# Approximate values from a learned model for possibly hypothetical materials

compound, space group, case, method, surface energy σ [J/m²]
Pb4TeSe2, R-3m, (0001) surface, ML-r²SCAN+rVV10, 0.3
GdPdAl intermetallic, "Pnma, orthorhombic", (0 0 1) surface plane, ML-r2SCAN, 1.5
Cs3MgTe3, C2/c, (11-1) surface, ML-r²SCAN+rVV10, 0.2
PtZn3 intermetallic, "Pm-3m, cubic", (1 1 0) surface plane, ML-r2SCAN, 1.2